Within ML-r²SCAN+U+rVV10 shifted to the HSE06 gap, RbMg6VPbCl18 (No. 176) is found to have a direct-transition absorption onset at α = 1 × 10⁴ cm⁻¹ of 3.36 eV.
MoO3 (No. 33) was studied in ML-HSE06, where its n equals 2.24.